These calculated values have been blurred a little, so none is exact

MgO in Fm-3m, Ti on Mg's site next to interstitial H
functional: approximate HSE
transition level above valence band (+2/+1): 3.92 eV

alpha-SnO in P4/nmm, Y on Sn's site next to Y on Sn's site
functional: approximate HSE
binding energy (positive if they attract) (between neutral defects): 0.38 eV

C in Fd-3m, cubic, substitutional oxygen complexed with substitutional beryllium
functional: approximate HSE
binding energy (positive if they attract) (Fermi level at the valence band's top): 4.46 eV

sapphire (Al<sub>2</sub>O<sub>3</sub>), hydrogen interstitial complexed with an aluminum-site vacancy
functional: approximate HSE
remark: the host may rearrange around v_Al–H_i(+1)
transition level above valence band (+1/0): 1.42 eV

zincblende AlAs in F-43m, cubic, aluminum-site vacancy complexed with a silicon atom occupying an aluminum lattice site
functional: approximate HSE
remark: Si_Al–v_Al can rearrange into a lower defect; v_Al can rearrange into a lower defect
binding energy (positive if they attract) (Si_Al(+1) + v_Al(-1) → Si_Al–v_Al(0)): 0.1 eV

wurtzite AlN in P6<sub>3</sub>mc, hexagonal, calcium atom occupying an aluminum lattice site complexed with a beryllium atom occupying an aluminum lattice site
functional: approximate HSE
binding energy (positive if they attract) (Be_Al(-1) + Ca_Al(-1) → Be_Al–Ca_Al(-2)): -0.12 eV

monoclinic HfO<sub>2</sub> in P2<sub>1</sub>/c, monoclinic, tin atom occupying a hafnium lattice site complexed with a lanthanum atom occupying a hafnium lattice site
functional: approximate HSE
remark: the host may rearrange around La_Hf–Sn_Hf(+1)
transition level above valence band (+1/0): 0.07 eV

zincblende InP in F-43m, cubic, hydrogen interstitial complexed with an oxygen atom occupying a phosphorus lattice site
functional: approximate HSE
remark: O_P–H_i(0) has rearranged away from the named sites
binding energy (positive if they attract) (between neutral defects): 2.04 eV

wurtzite GaN, lithium atom occupying a gallium lattice site complexed with a carbon atom occupying a nitrogen lattice site
functional: approximate HSE
remark: C_N–Li_Ga(+5) can rearrange into a lower defect; C_N–Li_Ga(+5) may not be converged; C_N–Li_Ga can rearrange into a lower defect; the host may rearrange around C_N(+3)
binding energy (positive if they attract) (Fermi level at the valence band's top): 6.4 eV

Cu2O in Pn-3m, Mg on Cu's site next to interstitial H
functional: approximate HSE
remark: the host may rearrange around Mg_Cu–H_i(0)
binding energy (positive if they attract) (between neutral defects): 2.26 eV

h-BN in P63/mmc, Si on B's site next to a vacancy of B
functional: approximate HSE
remark: Si_B–v_B(-3) may not be converged
transition level below conduction band (-2/-3): -0.06 eV

hexagonal La<sub>2</sub>O<sub>3</sub>, silicon atom occupying a lanthanum lattice site complexed with a germanium atom occupying a lanthanum lattice site
functional: approximate HSE
binding energy (positive if they attract) (Ge_La(-1) + Si_La(+1) → Ge_La–Si_La(0)): 1.02 eV

Si-I, gallium–vacancy pair
functional: approximate HSE
binding energy (positive if they attract) (Ga_Si(-1) + v_Si(+2) → Ga_Si–v_Si(+1)): 2 eV

cubic ZnSe, selenium-site vacancy complexed with a chlorine atom occupying a selenium lattice site
functional: approximate HSE
remark: the host may rearrange around Cl_Se–v_Se(-1)
binding energy (positive if they attract) (Cl_Se(+1) + v_Se(0) + 2 e⁻ → Cl_Se–v_Se(-1)): 1.57 eV

anatase TiO<sub>2</sub>, oxygen-site vacancy complexed with a nitrogen atom occupying an oxygen lattice site
functional: approximate HSE
remark: N_O–v_O(+7) may not be converged; N_O–v_O(+1) is lower with its parts further apart; a level of N_O–v_O may be missing
transition level above valence band (+7/+1): 2.45 eV

bixbyite In<sub>2</sub>O<sub>3</sub> in Ia-3, cubic, nitrogen atom occupying an oxygen lattice site complexed with a magnesium atom occupying an indium lattice site
functional: approximate HSE
remark: at or just beyond a band edge in HSE06
transition level above valence band (-1/-2): 2.1 eV

monoclinic ZrO<sub>2</sub>, zirconium-site vacancy complexed with a hafnium atom occupying a zirconium lattice site
functional: approximate HSE
remark: the host may rearrange around Hf_Zr–v_Zr(-1); Hf_Zr–v_Zr can rearrange into a lower defect
transition level above valence band (-1/-4): 2.38 eV

sinoite (Si<sub>2</sub>N<sub>2</sub>O), oxygen antisite on the nitrogen site complexed with an oxygen antisite on the nitrogen site
functional: approximate HSE
remark: the host may rearrange around O_N–O_N(0)
transition level above valence band (+2/0): 3.16 eV

4H-SiC, hydrogen interstitial complexed with a boron atom occupying a carbon lattice site
functional: approximate HSE
transition level above valence band (0/-2): 2.72 eV

wurtzite ZnO in P6<sub>3</sub>mc, hexagonal, sulfur atom occupying an oxygen lattice site complexed with a nitrogen atom occupying an oxygen lattice site
functional: approximate HSE
remark: N_O–S_O(+4) may not be converged; N_O–S_O can rearrange into a lower defect; the host may rearrange around N_O(+3)
binding energy (positive if they attract) (N_O(+3) + S_O(0) + h⁺ → N_O–S_O(+4)): 0.77 eV

ordered Hf<sub>0.5</sub>Zr<sub>0.5</sub>O<sub>2</sub> in Pc, monoclinic, nitrogen atom occupying an oxygen lattice site complexed with a carbon atom occupying an oxygen lattice site, chemically ordered alloy
functional: approximate HSE
remark: a level of C_O–N_O may be missing
binding energy (positive if they attract) (between neutral defects): 3 eV

zincblende Si<sub>0.5</sub>Ge<sub>0.5</sub>, silicon-site vacancy complexed with a boron atom occupying a silicon lattice site, chemically ordered alloy
functional: approximate HSE
remark: B_Si–v_Si can rearrange into a lower defect
transition level above valence band (0/-1): 0.38 eV

InGaZnO<sub>4</sub> in P2/m, monoclinic, nitrogen atom occupying an oxygen lattice site complexed with a fluorine atom occupying an oxygen lattice site, chemically ordered alloy
functional: approximate HSE
remark: F_O–N_O(+4) may not be converged
transition level above valence band (+4/+3): 0.09 eV

α-quartz SiO2 in P3221, C on Si's site next to Mg on Si's site
functional: approximate HSE
remark: C_Si–Mg_Si can rearrange into a lower defect; the host may rearrange around Mg_Si(0)
binding energy (positive if they attract) (C_Si(0) + Mg_Si(0) → C_Si–Mg_Si(0)): 1.24 eV

Sc2O3 in Ia-3, In migration by the interstitial mechanism, bixbyite, charge +1
functional: approximate HSE
migration barrier (in all three dimensions): 1.65 eV

β-Si<sub>3</sub>N<sub>4</sub> in P6<sub>3</sub>/m, hexagonal, titanium atom occupying a silicon lattice site complexed with a magnesium atom occupying a silicon lattice site
functional: approximate HSE
remark: the host may rearrange around Mg_Si–Ti_Si(+1)
binding energy (positive if they attract) (Mg_Si(0) + Ti_Si(0) + h⁺ → Mg_Si–Ti_Si(+1)): 1.03 eV

zincblende GaAs, beryllium atom occupying a gallium lattice site complexed with an arsenic antisite on the gallium site
functional: approximate HSE
binding energy (positive if they attract) (As_Ga(0) + Be_Ga(-1) → As_Ga–Be_Ga(-1)): 0.06 eV

NiSi<sub>2</sub> in Fm-3m, cubic, diffusion of the Ta<sub>Ni</sub>-V<sub>Ni</sub> complex, fluorite-type
functional: approximate r²SCAN
remark: In r2SCAN the search met a form with two or more host atoms on other elements' sites, 1.7 eV under the path's top
migration barrier (in all three dimensions): 3.06 eV

CdTe in F-43m, Li migration by the vacancy mechanism, zinc-blende, on Cd's site, paired with a vacancy of Cd, charge -3
functional: approximate r²SCAN
remark: The guest and the vacancy have formal charges of one sign, so they may repel, and be kept together only by the definition
migration barrier (in all three dimensions): 0.46 eV

YF<sub>3</sub> in Pnma, orthorhombic, platinum interstitial migration, orthorhombic, neutral
functional: approximate HSE
migration barrier (along [0 1 0]): 1.04 eV

β-Ga<sub>2</sub>O<sub>3</sub>, nitrogen atom occupying an oxygen lattice site complexed with a chlorine atom occupying an oxygen lattice site
functional: approximate HSE
transition level above valence band (+1/0): 2.41 eV

2H-WS<sub>2</sub>, oxygen atom occupying a sulfur lattice site complexed with a chlorine atom occupying a sulfur lattice site
functional: approximate HSE
transition level above valence band (+1/0): 0.78 eV